At the ML-r2SCAN meta-GGA level, tetragonal Ga3InCu2 (P-4m2, No. 115) shows a states at the Fermi level of 0.30 per eV per atom.

According to ML-r2SCAN meta-GGA, La8ZrAu2 (C2/m) has a states at the Fermi level of 1.1 per eV per atom.

At the ML-r2SCAN meta-GGA level, tetragonal Sn4Ag2TiHf (P4mm, No. 99) shows a states at the Fermi level of 0.52 per eV per atom.

According to ML-r2SCAN meta-GGA, trigonal LuEr2C2 (P3m1, No. 156) has a states at the Fermi level of 0.30 per eV per atom.

At the ML-r2SCAN meta-GGA level, rhombohedral Cu11Ni4Co (R3m, No. 160) shows a states at the Fermi level of 0.54 per eV per atom.

According to ML-r2SCAN meta-GGA, orthorhombic Sc4Zn (Imma, No. 74) has a states at the Fermi level of 0.8 per eV per atom.

According to ML-r2SCAN+U, tetragonal Mn2RuCaO5 (P4/nmm, No. 129) has a states at the Fermi level of 0.16 per eV per atom.

At the ML-r2SCAN+rVV10 level, tetragonal SnLa2SrN (P4/mmm, No. 123) shows a states at the Fermi level of 0.46 per eV per atom.

At the ML-r2SCAN meta-GGA level, triclinic Au12Bi9In12Al3Sr (P1, No. 1) shows a states at the Fermi level of 0.32 per eV per atom.

According to ML-r2SCAN meta-GGA, trigonal Zr6SiP2Ir14N33 (P3m1, No. 156) has a states at the Fermi level of 0.22 per eV per atom.

According to ML-r2SCAN meta-GGA, orthorhombic Cu13GaLa2As3 (Pmmm, No. 47) has a states at the Fermi level of 0.28 per eV per atom.

According to ML-r2SCAN+rVV10, orthorhombic O3TiAs3 (Cmce, No. 64) has a states at the Fermi level of 0.15 per eV per atom.

At the ML-r2SCAN meta-GGA level, tetragonal SnZn2Mg3 (P4/mmm, No. 123) shows a states at the Fermi level of 0.33 per eV per atom.

According to ML-r2SCAN meta-GGA, cubic AlNbPt2 (Fm-3m, No. 225) has a states at the Fermi level of 0.64 per eV per atom.

At the ML-r2SCAN meta-GGA level, hexagonal BiIrV (P6_3/mmc, No. 194) shows a states at the Fermi level of 0.63 per eV per atom.

At the ML-r2SCAN meta-GGA level, orthorhombic AlRh3La2 (Fmmm, No. 69) shows a states at the Fermi level of 0.45 per eV per atom.

According to ML-r2SCAN meta-GGA, Sr3Ca2Pt2 (C2/c) has a states at the Fermi level of 0.45 per eV per atom.

At the ML-r2SCAN meta-GGA level, orthorhombic Pt3Ga3Rh2 (Pmmm, No. 47) shows a states at the Fermi level of 0.46 per eV per atom.

At the ML-r2SCAN meta-GGA level, orthorhombic Ca2PtSr3 (Pnma, No. 62) shows a states at the Fermi level of 0.8 per eV per atom.

At the ML-r2SCAN meta-GGA level, hexagonal LaCa5Si3 (P6_3/mcm, No. 193) shows a states at the Fermi level of 0.26 per eV per atom.

According to ML-r2SCAN meta-GGA, TaIr6Al (P4/mmm) has a states at the Fermi level of 0.57 per eV per atom.

According to ML-r2SCAN meta-GGA, cubic GaCr4Mo (F-43m, No. 216) has a states at the Fermi level of 0.54 per eV per atom.

At the ML-r2SCAN meta-GGA level, trigonal CuPdGe2 (P-3m1, No. 164) shows a states at the Fermi level of 0.35 per eV per atom.

According to ML-r2SCAN meta-GGA, tetragonal InHf2Ti3 (P4/mmm, No. 123) has a states at the Fermi level of 0.8 per eV per atom.